Approximate values from a learned model.

| formula | space group | case | method | remark | (0/-) CTL above the VBM [eV] |
|---|---|---|---|---|---|
| O2 Zr1 | P21/c | point defect La_Zr | ML-HSE06 | further charges may be stable | 0.66 |